Surrogate-model predictions

Ba$_{3}$Nb$_{2}$O$_{8}$(0001)/Ba$_{3}$As$_{2}$O$_{8}$(0001) junction | ML-r2SCAN+rVV10 | ideal work of separation (W$_{sep}$) 1.46 J/m^2
C2/m TaAs2(20-1) on Fd-3m Ge(111) | ML-r2SCAN+rVV10 (remark: this method failed a lab check: work of separation) | ideal work of separation (W$_{sep}$) 1.73 J/m^2
HfTe$_{3}$(001)/ZnF$_{2}$(100) junction | ML-r2SCAN+rVV10 (remark: this method failed a lab check: work of separation) | ideal work of separation (W$_{sep}$) 0.25 J/m^2
Cu(100)/BaH$_{2}$(100) junction | ML-r2SCAN+rVV10 (remark: this method failed a lab check: work of separation) | ideal work of separation (W$_{sep}$) 1.47 J/m^2